Estimates from a network trained on simulations for possibly hypothetical materials (not calculations):

Crystal; Theory; Remark; Estimated gap with tail states [eV]
non-crystalline (GeO2)0.72(Ta2O5)0.22(TiO2)0.061; ML-HSE06 hybrid DFT; a learned potential made the glass; 4.80
amorphous Se97Ta3 oxynitride with 27% N; ML-HSE06 hybrid DFT; a learned potential made the glass; 3.24